Estimates, from a fitted model

ML-estimated band gap [eV]
AlCd2ScTe5: 1.39
Sr2MgSb2: 1.20
Dy6K9Rb3S25V4: 1.52
Mo3N2O14: 2.96
BP0.96Ni0.04 (F-43m, No. 216): 1.98
Zn0.5Cd0.5Te0.45Se0.35S0.2: 1.88
In6O13Pr2SSi: 3.13
K2PtBr3.68Cl0.32: 1.87
AgK2PS4: 2.79
BiOBr0.19I0.81: 1.71
Sr3Ta0.01Sb0.99N0.92O0.06: 1.13
NaH4C2.85Al0.15O5S: 4.18
Li2CdGeS3.99Se0.01 (Pmn2_1, No. 31): 3.17
ZnIn2Se3.56Te0.44: 1.77
AgAs2BiSe6: 1.02
Sr0.9506Pd0.0194Fe1.98O4: 2.25
K5LaS6Sr2: 3.34
Zn0.38Hg0.62Se: 0.63
Cu3NbS2.06Se1.94: 2.27
KTbSi0.7Ge0.3S4: 3.38
Ga0.92In0.08As: 1.29
Br6Rb2Se: 2.05
P21/c CsSmP2O6: 5.98
MgAg2GeS4: 2.73
Li0.14Na0.86AsSe2: 1.71
V0.99P0.01Zn2BiO6: 2.46
Cu2GeMgO4: 2.11
RbS7Mo2Sb: 1.68
F4NdRb (Fm-3m, No. 225): 10.06
As7CsIn5PSi2: 1.13
KScTe2: 1.67
ErGeKS4 (P2_1, No. 4): 3.13